Compound  Functional  Remark  Work of separation W_sep [J/m²]
iridium (001) bonded to tantalum disilicide (0001)  ML-r2SCAN+rVV10  this method failed a lab check  5.9